Approximate values from a learned model for real and hypothetical materials:

monoclinic Nd10Si3Sn2S5 (P2_1/m, #11) / ML-r2SCAN+rVV10 / K_0 73 GPa